Rough figures, taken from calculations and perturbed at random

formula & system & functional & result \\
\hline
diamond cubic silicon & $\mathrm{Sn_{Si}}$-$\mathrm{S_{Si}}$ associate & approximate HSE06 & pair binding energy (positive if bound) for neutral pair from neutral constituents -0.03 eV \\
ferroelectric orthorhombic hafnium oxide & $\mathrm{Y_{Hf}}$-$\mathrm{F_{O}}$ associate & approximate HSE06 & pair binding energy (positive if bound) for $\mathrm{F_{O}}^{-}$ + $\mathrm{Y_{Hf}}^{-}$ ⇌ ($\mathrm{F_{O}}$-$\mathrm{Y_{Hf}}$)$^{2-}$ -0.11 eV \\